Estimated by a model fitted to DFT

{"formula": "NiS(02-21) deposited on NbIr3(110)", "xc": "ML-predicted r2SCAN+rVV10", "ideal work of separation [J m⁻²]": 3.29}
{"formula": "SrGd2O4(001) deposited on rhombohedral GeTe(11-20)", "xc": "ML-predicted r2SCAN+rVV10", "ideal work of separation [J m⁻²]": 0.61}
{"formula": "Pm-3m ErMg(110) on Im-3m Na(111)", "xc": "ML-predicted r2SCAN+rVV10", "ideal work of separation [J m⁻²]": 0.86}
{"formula": "VB2(10-11) deposited on NiS(10-11)", "xc": "ML-predicted r2SCAN+rVV10", "ideal work of separation [J m⁻²]": 2.1}